hexagonal intermetallic InRu2 in P6_3/mmc, (10-11) surface
functional: ML-DFT (r2SCAN)
workfunction: 4.46 eV

CoNi in P4/mmm, (101) surface
functional: ML-DFT (r2SCAN)
workfunction: 5.00 eV

orthorhombic intermetallic Mn3Pd in Pmmn, (010) surface
functional: ML-DFT (r2SCAN)
workfunction: 4.15 eV

monoclinic intermetallic MgAl5 in Pm, (001) surface
functional: ML-r2SCAN+rVV10
workfunction: 4.08 eV